| Formula | Space group | Functional | Elastic constant (C44) [GPa] |
|---|---|---|---|
| Sr5MgGe2Bi3F7 | C2/m | ML-r2SCAN+rVV10 | 29 |
| UCsP3O11 | P2_1/c | ML-r2SCAN | 20 |
| NpCa3O6 | P2_1/c | ML-r2SCAN | 56 |
| Cu4MgSe2 | R-3 | ML-r2SCAN | 10 |